Learned estimates of DFT results for known or invented materials (not simulated directly).

Formula & Symmetry & Theory & Remark & Result \\
\hline
Na3SmCl6 & P21/c & ML-r2SCAN+rVV10 & - & shear elastic modulus 12 GPa \\
CuBSe2(103) contacted by CoPt(100) & - & ML-r2SCAN+rVV10 with HSE06 band edges & this method failed a lab check & barrier height Φ_Bn 1.6 eV \\